crystal, space group, system, theory, remark, result
La₄ThBi₅(011̄2) surface, No. 166, -, ML-r2SCAN+rVV10, -, surface energy σ 0.82 J m⁻²
"AlAs₁₋ₓPₓ (x = 0.0625)/InₓAl₁₋ₓAs (x = 0.1875) interface, coherently strained to (110)-oriented InP", -, -, ML-HSE06+SOC, this method failed a lab check, barrier height for electrons going from AlAs₀.₉₃₇₅P₀.₀₆₂₅ to In₀.₁₈₇₅Al₀.₈₁₂₅As 0.11 eV
Ni15InBi4, R3c, -, ML-r²SCAN, -, Drude plasma frequency 2.44 eV
"InAs/ZnSe interface, coherently strained to (001)-oriented ZnTe", -, -, ML-HSE06+SOC, this method failed a lab check, barrier height for electrons going from InAs to ZnSe 0.73 eV
Na2CoS2, Ibam, -, ML-r²SCAN, without LO-TO splitting, highest Γ-point phonon frequency 326 cm-1
Ga₄C₃, No. 166, "Ga diffusion via vacancies, ion charge: 3, path: the easiest", ML-r2SCAN on a learned potential's paths, -, activation energy for migration 0.81 eV
PtSe₂ monolayer contacted by Tl(0001), -, -, ML-r2SCAN+rVV10 with HSE06 band edges, this method failed a lab check, n-type SBH 0.59 eV
Mg₄B₆O₁₃, No. 217, -, ML-r²SCAN, -, shear modulus 93 GPa
α-In₂Se₃ monolayer (tetrahedral In down) contacted by HfTe₂, -, -, ML-r2SCAN+rVV10, -, work per unit area to rigidly separate the interface 0.26 J m⁻²
Mg₃ZnO₄, No. 8, "substitutional Li impurity at the Zn site (Li(Zn)), at the allowed chemical potentials that minimize its formation energy", ML-r2SCAN with HSE06 band edges, further charges may be stable, formation energy with the Fermi level at midgap 0.81 eV
a-Zr₀.₇Ti₀.₃O₂ on InP, -, -, ML-r2SCAN with hybrid band edges, a learned potential made the glass; this method failed a lab check, barrier height for electrons going from InP to Zr₀.₇Ti₀.₃O₂ 1.71 eV
La₂Au₂Sb(110) surface, No. 127, -, ML-r2SCAN+rVV10, -, work function 3.81 eV